compound  symmetry  theory  shear modulus [GPa]
ZrBi3Sb  Pm-3m, No. 221  ML-r2SCAN+rVV10  15.8
Hf6As2S  C2/m, No. 12  ML-r2SCAN  72
Ag5S3  C2, No. 5  ML-r2SCAN+rVV10  11.5
Ca4La2Sb3O2  I4/mmm, No. 139  ML-r2SCAN+rVV10  36.6